Surrogate-model predictions

[estimated r2SCAN+rVV10] SiO2(001) [P41212]/cubic HfO2(110): work of separation W_sep = 2.88 J/m2
[estimated r2SCAN+rVV10] Pbcm CaNb2O4(100) on I4/m Ba2CaWO6(110): work of separation W_sep = 1.49 J/m2
[estimated r2SCAN+rVV10] InP(100)/Cu3TaSe4(100): work of separation W_sep = 0.93 J/m2
[estimated r2SCAN+rVV10] Pa(101)/NaBr(100) (remark: this method failed a lab check: work of separation): work of separation W_sep = 0.66 J/m2
[estimated r2SCAN+rVV10] CaBr2(010)/CdZnTe2(100) [zincblende (110)]: work of separation W_sep = 0.64 J/m2
[estimated r2SCAN+rVV10] hexagonal MoS2(0001)/Ta3N5(110): work of separation W_sep = 0.37 J/m2
[estimated r2SCAN+rVV10] Co2AlSi2(0001)/TiSe(10-10): work of separation W_sep = 1.25 J/m2
[estimated r2SCAN+rVV10] TiAl(001)/Ta2C(01-11): work of separation W_sep = 4.29 J/m2
[estimated r2SCAN+rVV10] hexagonal Co(10-10)/RbLaO2(0001) (remark: this method failed a lab check: work of separation): work of separation W_sep = 0.49 J/m2
[estimated r2SCAN+rVV10] Na3As(10-10)/Al5C3N(0001): work of separation W_sep = 0.45 J/m2
[estimated r2SCAN+rVV10] cubic ZnS(100)/AlP(110): work of separation W_sep = 1.3 J/m2
[estimated r2SCAN+rVV10] NbB(111)/cubic C(111) (remark: this method failed a lab check: work of separation): work of separation W_sep = 5.68 J/m2
[estimated r2SCAN+rVV10] Sr(001) on Li2O(110) (antifluorite structure) (remark: this method failed a lab check: a work of adhesion's change between two substrates): work of separation W_sep = 0.67 J/m2
[estimated r2SCAN+rVV10] R-3m KLaTe2(0001) on F-43m CdTe(111)A: work of separation W_sep = 0.39 J/m2
[estimated r2SCAN+rVV10] YPd3(100)/Os(0001): work of separation W_sep = 3.95 J/m2
[estimated r2SCAN+rVV10] Bi3Se4(0001)/PtGe(001): work of separation W_sep = 0.94 J/m2
[estimated r2SCAN+rVV10] Nb5Te4(100)/TbAs(100): work of separation W_sep = 0.39 J/m2
[estimated r2SCAN+rVV10] P21/c Co2Al9(101) on P63/mmc La(0001): work of separation W_sep = 2.79 J/m2
[estimated r2SCAN+rVV10] YPt3(100)/Ba2ZnN2(110) (remark: this method failed a lab check: work of separation): work of separation W_sep = 1.84 J/m2
[estimated r2SCAN+rVV10] Fddd TiGe2(111) on Pm-3n V3Ge(100): work of separation W_sep = 3.33 J/m2
[estimated r2SCAN+rVV10] Cu2GeTe3(010)/Rh(111): work of separation W_sep = 2.04 J/m2
[estimated r2SCAN+rVV10] Pd(100)/Pt2Si(112): work of separation W_sep = 3.7 J/m2
[estimated r2SCAN+rVV10] Fd-3m MgCu2(100) on Fm-3m RbBr(100) (remark: this method failed a lab check: work of separation): work of separation W_sep = 0.58 J/m2
[estimated r2SCAN+rVV10] WO3(001)/BaHI(001): work of separation W_sep = 0.18 J/m2